Estimates, from a fitted model

# ML-estimated formation enthalpy [eV/atom]; ML-estimated volume per atom V₀ [Å³]
Ag13La = -0.07 18.42
Li2CsI3 = -1.6 35.8
Sm0.9Tb0.1FeO2.985 (Pnma) = -2.8 11.70
Fe2Eu (#74) = 0.00 17.54
Cs2Se (cesium selenide) (#62) = -1.3 44.0
Nd6TeSe12 = -1.8 25.4
Mn7Ge3 = -0.17 13.64
MgSb = -0.37 27.2
ordered La2Se2.8S0.2 (#142) = -2.3 27.2
FeMn3 = -0.05 12.17
Pt2Mg = -0.60 15.86
IFeO4 = -0.9 13.83
Na3BH6 (#14) = -0.31 11.57
LaGa3F12 = -3.3 13.18
B3Se4 = -0.22 21.3
Bi2Br3N = -0.48 27.0
RuS1.7Se0.3 = -0.68 15.11
O3N = -0.03 13.83
Na9P2H2N7 = -0.56 12.92
Pt12Sc = -0.24 15.41
NiAlTi2 = -0.42 15.03
TiH1.425F0.075 = -0.55 8.56
Bi3La5 = -1.0 33.5
Si0.96Ge0.04 = -0.05 20.2
LaSH = -1.8 18.64
YYb2 = -0.04 38.8
RuGe4 = -0.17 16.98
V2Mn4H16O11 = -1.3 8.33
Cr0.8Fe0.2 = 0.09 11.99
Rb4K3P9 = -0.54 30.4
Cu3S2 = -0.27 15.57
In5Co3 = -0.03 17.80